Values estimated by a neural network for known or invented materials.

When AlZn7Cu4Pd16 in #164 is calculated with ML-DFT-r2SCAN, the product of resistivity and mean free path is 17 ×10⁻¹⁶ Ω m². When Sr2La2Bi2B in I4/mmm is calculated with ML-r2SCAN+rVV10, the product of resistivity and mean free path is 39 ×10⁻¹⁶ Ω m². We ran ML-DFT-r2SCAN on Ba3Ti2AlGa2Pt4 in #129 and found that its product of resistivity and mean free path is 29 ×10⁻¹⁶ Ω m². When SrCa14Mg in #123 is calculated with ML-DFT-r2SCAN, the product of resistivity and mean free path is 20 ×10⁻¹⁶ Ω m².